# Output of a DFT surrogate for possibly hypothetical materials (not simulated directly)

crystal; functional; ρ [g cm⁻³]
amorphous As48Si9Se24S19; an ML model of a learned potential; 3.59
amorphous Sb7Si3S90; an ML model of a learned potential; 2.28
a-Te59Si26Se9Ga6; an ML model of a learned potential; 4.31
amorphous Si66Mg34 oxynitride with 40% N; an ML model of a learned potential; 2.75